Surrogate-model predictions

surrogate r2SCAN gives diffusing Pd interstitials carrying total charge 0 in HfO2 (monoclinic) an activation energy for migration of 2.34 eV.